Read every value below as a machine-learned estimate of what the stated method would give, not as a calculation or measurement. Some random noise has been added.

In this work, the separation energy per unit area (after relaxation, impurity kept on the side that minimizes the energy) for the interface between Os(0001) and rutile-structured GeO2(110) containing Cl at an areal density of 8.4 nm^-2 (remark: this method failed a lab check: a work of adhesion's change between two substrates) at the ML-estimated r2SCAN+rVV10 level is 0.3 J/m².
The ML-estimated r²SCAN interface segregation energy (lowest-energy interface site minus semiconductor bulk site) for N on a host lattice site where ZrGe meets SiGe(110) (remark: an idealized interface) is -2.4 eV.
In the ML-estimated r²SCAN description of one Sn atom in place of a host Si atom at the plane of contact between Al and Si(111) (remark: an idealized interface), the interface segregation energy (referenced to the dopant inside the semiconductor, negative if the best interface site attracts it) is -0.13 eV.
Note on the Pd-Re pair (Pd(i)–Re(Zr)) in baddeleyite (ZrO2): binding energy (> 0 is attractive) for neutral pair from neutral constituents with ML-estimated HSE is about 3.4 eV.
We report the ML-estimated r²SCAN segregation energy (energy change on moving the dopant from inside the semiconductor to its most stable interface site) for an interstitial F atom at the interface between Mo3Ge and Si(111) (remark: an idealized interface) as -1.3 eV.
Our ML-estimated HSE estimate of the incremental interstitial binding energy for a cluster of two As substituted next to a vacancy in diamond cubic Si after capturing one Ru atom in an interstitial position (remark: all defects neutral) is about 3.16 eV.
